Estimated by a model fitted to DFT

ML-predicted r2SCAN+rVV10 predicts that F-43m ScPdSb(110) on Fm-3m PbSe(100) has a work of separation (WoS) of 1.23 J/m2.
ML-predicted r2SCAN+rVV10 predicts that H-phase Ti$_2$AlN(0001)/face-centered cubic Rh(111) has a work of separation (WoS) of 6.24 J/m2.
ML-predicted r2SCAN+rVV10 gives the trigonal Zr5Te6(11-20)/cubic Rb2PtCl6(110) interface (remark: this method failed a lab check: work of separation) a work of separation (WoS) of 1.1 J/m2.
ML-predicted r2SCAN+rVV10 predicts that a film of Ga(010) on Li$_3$PO$_4$(110) (remark: this method failed a lab check: a work of adhesion's change between two substrates) has an interfacial cleavage energy of 0.36 J/m2.
ML-predicted r2SCAN+rVV10 gives R-3m Bi(0001) on P6/mmm YCu5(0001) a work of separation (WoS) of 1.26 J/m2.
ML-predicted r2SCAN+rVV10 predicts that cubic V$_3$Sn(111)/tetragonal WSi$_2$(110) has a work of separation (WoS) of 4.12 J/m2.
ML-predicted r2SCAN+rVV10 predicts that Fm-3m ThSe(100) on Fm-3m BaS(100) (remark: this method failed a lab check: work of separation) has a work of separation (WoS) of 0.31 J/m2.
ML-predicted r2SCAN+rVV10 predicts that the cubic Nb3Ge(100)/tetragonal Cu2ZnGeS4(001) interface (remark: this method failed a lab check: work of separation) has a work of separation (WoS) of 2.82 J/m2.
ML-predicted r2SCAN+rVV10 gives Ru(0001) on NbSi2(11−21) (C40 structure) (remark: this method has passed no lab check, and failed one on pairs that react) an interfacial cleavage energy of 5.11 J/m2.
ML-predicted r2SCAN+rVV10 gives rhombohedral MoS$_2$(0001)/rhombohedral ZnPdF$_6$(0001) a work of separation (WoS) of 0.42 J/m2.
ML-predicted r2SCAN+rVV10 gives a film of Pt(111) on ThO$_2$(111) (remark: this method failed a lab check: a work of adhesion's change between two substrates) an interfacial cleavage energy of 1.26 J/m2.
ML-predicted r2SCAN+rVV10 predicts that hexagonal Pt$_2$B(10-10)/hexagonal Re(0001) has a work of separation (WoS) of 4.49 J/m2.
ML-predicted r2SCAN+rVV10 predicts that bct In(001)/tetragonal HfSiS(001) has a work of separation (WoS) of 0.43 J/m2.
ML-predicted r2SCAN+rVV10 gives V(110) on NiGe(011) (MnP structure) (remark: this method has passed no lab check, and failed one on pairs that react) an interfacial cleavage energy of 3.81 J/m2.
ML-predicted r2SCAN+rVV10 predicts that A15 Nb$_3$Te(111)/monoclinic SrSiO$_3$(10-1) (remark: this method failed a lab check: work of separation) has a work of separation (WoS) of 1.06 J/m2.
ML-predicted r2SCAN+rVV10 gives I4/mcm CoSn2(110) on P6322 BaAl2O4(0001) (remark: this method failed a lab check: work of separation) a work of separation (WoS) of 1.23 J/m2.
ML-predicted r2SCAN+rVV10 predicts that P2/c ScTaO4(010) on R-3c NdAlO3(0001) has a work of separation (WoS) of 1.86 J/m2.
ML-predicted r2SCAN+rVV10 predicts that hexagonal Ti(0001)/WC-type ZrTe(10-11) has a work of separation (WoS) of 3.22 J/m2.
ML-predicted r2SCAN+rVV10 gives a film of Pd(111) on B$_2$O$_3$(01−11) (remark: this method failed a lab check: a work of adhesion's change between two substrates) an interfacial cleavage energy of 0.48 J/m2.
ML-predicted r2SCAN+rVV10 predicts that F-43m AlAs(110) on P-3m1 SnSe2(0001) has a work of separation (WoS) of 0.18 J/m2.
ML-predicted r2SCAN+rVV10 predicts that tetragonal AgAlSe$_2$(110)/half-Heusler YPtSb(110) has a work of separation (WoS) of 1.13 J/m2.
ML-predicted r2SCAN+rVV10 gives P63/mmc Hf2S(0001) on Fm-3m Au(100) a work of separation (WoS) of 4.43 J/m2.
ML-predicted r2SCAN+rVV10 gives hexagonal Mg(10-10)/SiC(111)B [F-43m] (remark: this method failed a lab check: work of separation) a work of separation (WoS) of 2.88 J/m2.
ML-predicted r2SCAN+rVV10 gives cubic FeRh(110)/bcc Cs(110) a work of separation (WoS) of 0.95 J/m2.
ML-predicted r2SCAN+rVV10 predicts that a film of Sc(0001) on Nb-terminated NbB$_2$(0001) (remark: this method has passed no lab check, and failed one on pairs that react) has an interfacial cleavage energy of 4.05 J/m2.
ML-predicted r2SCAN+rVV10 gives rhombohedral Ni$_3$Se$_2$(10-11)/cubic AgSbF$_6$(100) (remark: this method failed a lab check: work of separation) a work of separation (WoS) of 0.71 J/m2.
ML-predicted r2SCAN+rVV10 predicts that cuprite Cu$_2$O(111)/hexagonal Sc$_2$O$_2$S(0001) has a work of separation (WoS) of 1.19 J/m2.
ML-predicted r2SCAN+rVV10 gives hexagonal Ti$_2$AlC(0001)/hexagonal GaS(0001) (remark: this method failed a lab check: work of separation) a work of separation (WoS) of 1.83 J/m2.
ML-predicted r2SCAN+rVV10 gives cubic Ir$_3$Ge$_7$(110)/half-Heusler YNiSb(110) (remark: this method failed a lab check: work of separation) a work of separation (WoS) of 2.3 J/m2.
ML-predicted r2SCAN+rVV10 predicts that B1 ThSe(100)/matlockite-type NdOCl(001) (remark: this method failed a lab check: work of separation) has a work of separation (WoS) of 0.86 J/m2.
ML-predicted r2SCAN+rVV10 predicts that orthorhombic ZrTe$_5$(010)/rhombohedral SmSI(0001) (remark: this method failed a lab check: work of separation) has a work of separation (WoS) of 0.15 J/m2.
ML-predicted r2SCAN+rVV10 predicts that R-3m Ti5Al2C3(0001) on Cmcm LaRh(010) has a work of separation (WoS) of 2.59 J/m2.